formula & symmetry & system & functional & remark & result \\
\hline
MAX-phase V$_{2}$GaC(0001) deposited on rhombohedral RbLaO$_{2}$(0001) & - & - & ML-r2SCAN+rVV10 with HSE06 band edges & this method failed a lab check & Φ$_{Bn}$ 4.13 eV \\
Sc$_{3}$FeO (scandium iron oxide) & P4/mmm, tetragonal & - & ML-r2SCAN+rVV10 & - & formation enthalpy -1.26 eV/atom \\
NiGe$_{2}$Te$_{4}$ & P$\bar{3}$m1, trigonal & (0001)-oriented surface & ML-r2SCAN+rVV10 & - & WF 4.76 eV \\
ScTi$_{4}$C$_{5}$ (scandium titanium carbide) & P321, trigonal & (Sc_C + C_Sc) defect complex, charge: 0 & ML-r2SCAN meta-GGA & - & total energy change on exchanging the positions of two nearby atoms 6.80 eV \\
ordered GaAs$_{0.8}$P$_{0.2}$ & P$\bar{4}$m2, tetragonal & - & ML-r2SCAN+rVV10 & - & formation enthalpy -0.46 eV/atom \\
MgZn$_{2}$SeO$_{6}$ & C2/c, monoclinic & magnesium vacancy diffusion, ion charge: 2, path: the easiest & ML-r2SCAN on a learned potential's paths & - & diffusion energy barrier 1.56 eV \\
Sr$_{4}$Nb$_{2}$O$_{9}$ (strontium niobium oxide) & P6$_{3}$/m, hexagonal & - & ML-r2SCAN meta-GGA & - & high-frequency dielectric constant 3.56 \\
Ta2Co on AlP(001) & - & - & ML-r2SCAN with HSE06 band edges & this method failed a lab check & Φ$_{Bn}$ 0.68 eV \\
Ta-V compound Ta$_{5}$V$_{2}$ & R$\bar{3}$m, rhombohedral & (11$\bar{2}$0)-oriented surface & ML-r2SCAN+rVV10 & - & WF 4.78 eV \\
β-Al$_{0.5}$In$_{0.25}$Ga$_{1.25}$O$_{3}$–β-(Al$_{x}$Ga$_{1-x}$)$_{2}$O$_{3}$ (x = 0.25) heterointerface, strained to β-Al$_{1.25}$In$_{0.25}$Ga$_{0.5}$O$_{3}$ ($\bar{2}$01) & - & - & an ML model of a dielectric-dependent hybrid with spin–orbit coupling & this method failed a lab check & conduction-band offset (β-Al$_{0.5}$Ga$_{1.5}$O$_{3}$ minus β-Al$_{0.5}$In$_{0.25}$Ga$_{1.25}$O$_{3}$) 0.09 eV \\
Li$_{18}$Cd$_{11}$Sn$_{9}$SbFSe$_{39}$ & P1, triclinic & neutral vacant cadmium site, Cd-rich regime & ML-r2SCAN meta-GGA & - & formation energy E$_{f}$ 1.69 eV \\
Cu$_{2}$HfTe$_{2}$Se & C2/m, monoclinic & substitutional niobium impurity at the hafnium site & ML-DD-RSH-CAM & further charges may be stable & acceptor ionization energy (0/-) 0.77 eV \\
amorphous lanthanum hafnium oxide (Hf/(La+Hf) = 0.23) & - & - & ML-r2SCAN+rVV10 & a learned potential made the glass & ρ 6.91 g/cc \\
cubic ZnS(100)/orthorhombic Sr$_{2}$PdO$_{3}$(001) heterojunction & - & - & ML-r2SCAN+rVV10 with HSE06 band edges & - & valence-band offset (ZnS minus Sr$_{2}$PdO$_{3}$) -0.03 eV \\
Sr(001)/Sr$_{2}$TiO$_{4}$(001) interface & - & - & ML-r2SCAN+rVV10 with HSE06 band edges & - & Φ$_{Bn}$ -0.19 eV \\
Br in Mo at 800 K & - & - & ML-r2SCAN meta-GGA & - & GB segregation free energy -1.71 eV \\